These calculated values have been blurred a little, so none is exact.

Approximate r2SCAN+rVV10 | monoclinic SrBi$_{2}$O$_{4}$(100) with a hexagonal Nb$_{2}$GaC(10-10) overlayer (remark: this method failed a lab check: work of separation) | W$_{sep}$ | about 1.04 J/m^2
Evaluating the W$_{sep}$ for cubic ZnS(110) with a cubic SrTiO$_{3}$(110) overlayer with approximate r2SCAN+rVV10 gives 1.5 J/m^2.
If you need the W$_{sep}$ for Ir(001) on AlF3(01−12) (rhombohedral trifluoride structure) (remark: this method failed a lab check: a work of adhesion's change between two substrates), approximate r2SCAN+rVV10 gives 0.8 J/m^2.
This section concerns cubic MgSe(100) with a triclinic CaGe$_{2}$O$_{5}$(010) overlayer, whose W$_{sep}$ in approximate r2SCAN+rVV10 is 0.21 J/m^2.
Within approximate r2SCAN+rVV10, the W$_{sep}$ for α-GaGeTe(0001) with a cubic K$_{2}$Se(111) overlayer comes to 0.15 J/m^2.
Approximate r2SCAN+rVV10 | the B-terminated ZrB$_{2}$(0001)–Ag(111) interface | W$_{sep}$ | about 2.71 J/m^2
In the case of rhombohedral KPrO$_{2}$(10-14) with an orthorhombic Gd$_{3}$NbO$_{7}$(010) overlayer, the W$_{sep}$ from approximate r2SCAN+rVV10 is about 1.04 J/m^2.
When Pm-3m HoTl(110) on I-4 ZnAl2Se4(100) (remark: this method failed a lab check: work of separation) is treated with approximate r2SCAN+rVV10, the W$_{sep}$ is about 0.91 J/m^2.
